A fitted model's guesses for possibly hypothetical materials (not simulated directly)

With ML-r2SCAN+rVV10, we obtain for amorphous 29Sc2O3-41.3GeO2-29.7ZnO (mol%) (remark: a learned potential made the glass) a density of 4.4 g/cm³. Calculations on amorphous 43.9Lu2O3-56.1MgO (mol%) with ML-r2SCAN+rVV10 (remark: a learned potential made the glass) yield a density of 7.4 g/cm³. Calculations on amorphous 55.1HfO2-26.8Ta2O5-18.1Al2O3 (mol%) with ML-r2SCAN+rVV10 (remark: a learned potential made the glass) yield a density of 7.6 g/cm³. Calculations on amorphous Sb33Sn2Se65 with ML-r2SCAN+rVV10 (remark: a learned potential made the glass) yield a density of 5.2 g/cm³. With ML-r2SCAN+rVV10, we obtain for a-GaO0.896N0.403 (remark: a learned potential made the glass) a density of 5.3 g/cm³. Calculations on amorphous 33.8In2O3-16.5Nb2O5-25.6WO3-24.1ZnO (mol%) with ML-r2SCAN+rVV10 (remark: a learned potential made the glass) yield a density of 6.2 g/cm³. Calculations on a-Sb7Ge8Se71Te14 with ML-r2SCAN+rVV10 (remark: a learned potential made the glass) yield a density of 4.7 g/cm³. With ML-r2SCAN+rVV10, we obtain for Ga18Sn31Ge20Ag31 amorphous alloy (remark: a learned potential made the glass) a density of 7.0 g/cm³.